Rough figures, taken from calculations and perturbed at random

With approximate DFT-HSE06, we obtain for Cu_i diffusion in corundum Al2O3 (space group R-3c, No. 167) (1+ charge state) a migration energy barrier Em parallel to the (0 0 1) plane of 1.77 eV.